Surrogate-model predictions

| Crystal | Functional | Remark | W_sep [J m-2] |
|---|---|---|---|
| cubic NbRuSb(110) with a cubic ytterbium(110) overlayer | ML-predicted r2SCAN+rVV10 | this method failed a lab check: work of separation | 2.47 |
| orthorhombic dimolybdenum carbide (111) with a cubic molybdenum(100) overlayer | ML-predicted r2SCAN+rVV10 | - | 5.04 |
| cubic rhodium silicide (100) with a cubic gold(100) overlayer | ML-predicted r2SCAN+rVV10 | - | 2.5 |
| Immm V3B4(110) on P63/mmc Tm(0001) | ML-predicted r2SCAN+rVV10 | - | 3.87 |
| hexagonal osmium(10-11) with a tetragonal titanium trialuminide (112) overlayer | ML-predicted r2SCAN+rVV10 | - | 5.56 |
| tetragonal AgIn5Se8(001) with a cubic lanthanum monosulfide (100) overlayer | ML-predicted r2SCAN+rVV10 | this method failed a lab check: work of separation | 1.05 |
| tetragonal platinum manganese (101) with a hexagonal palladium silicide (0001) overlayer | ML-predicted r2SCAN+rVV10 | - | 3.05 |
| osmium(0001)/TiSi-terminated Mn5Si3-type pentatitanium trisilicide (0001) stack | ML-predicted r2SCAN+rVV10 | this method has passed no lab check, and failed one on pairs that react | 5.28 |
| osmium(0001)/SnO2-terminated cubic perovskite-type barium stannate (001) stack | ML-predicted r2SCAN+rVV10 | this method failed a lab check: a work of adhesion's change between two substrates | 2.29 |
| tetragonal cadmium silicon arsenide (110) with a cubic aluminum(111) overlayer | ML-predicted r2SCAN+rVV10 | this method failed a lab check: work of separation | 0.95 |
| orthorhombic ruthenium diantimonide (101) with an orthorhombic V3B4(001) overlayer | ML-predicted r2SCAN+rVV10 | this method failed a lab check: work of separation | 3.49 |
| R-3c InF3(01-12) on Fm-3m SrCl2(111) | ML-predicted r2SCAN+rVV10 | - | 0.8 |
| cubic chromium(110) with a trigonal Zr5Te6(10-11) overlayer | ML-predicted r2SCAN+rVV10 | - | 1.72 |
| monoclinic lanthanum tantalate (001) with a cubic aluminum(100) overlayer | ML-predicted r2SCAN+rVV10 | this method failed a lab check: work of separation | 0.77 |
| iridium(111)/FeB-type zirconium monosilicide (210) stack | ML-predicted r2SCAN+rVV10 | this method has passed no lab check, and failed one on pairs that react | 4.27 |
| Pm-3m HfIr3(111) on Fm-3m ZrO2(111) | ML-predicted r2SCAN+rVV10 | this method failed a lab check: work of separation | 1.64 |
| Pm-3m LiTl(110) on F-43m CuCl(110) | ML-predicted r2SCAN+rVV10 | this method failed a lab check: work of separation | 0.92 |
| Pm-3m Cu3Au(100) on Pm-3m FeRh(110) | ML-predicted r2SCAN+rVV10 | - | 3.55 |
| P4/mmm FePt(101) on Fm-3m InTe(100) | ML-predicted r2SCAN+rVV10 | - | 1.41 |
| Cu3Au(111)/Zr-terminated orthorhombic perovskite-type strontium zirconate (010) stack | ML-predicted r2SCAN+rVV10 | this method failed a lab check: a work of adhesion's change between two substrates | 1.13 |
| rhombohedral diyttrium carbide (10-14) with an orthorhombic titanium monosilicide (110) overlayer | ML-predicted r2SCAN+rVV10 | - | 2.24 |
| tetragonal CuBS2(110) with a tetragonal Nb5Se4(110) overlayer | ML-predicted r2SCAN+rVV10 | this method failed a lab check: work of separation | 0.47 |
| cubic magnesium sulfide (100) with a cubic LiTl(110) overlayer | ML-predicted r2SCAN+rVV10 | this method failed a lab check: work of separation | 0.51 |
| cubic thorium(100) with a cubic trichromium silicide (100) overlayer | ML-predicted r2SCAN+rVV10 | - | 3.44 |